Properties predicted by machine learning (not first-principles results).

We ran ML-r2SCAN meta-GGA on YMn2BC (space group Cmcm) and found that its absorptive part of the interband relative permittivity at 3 eV is 14.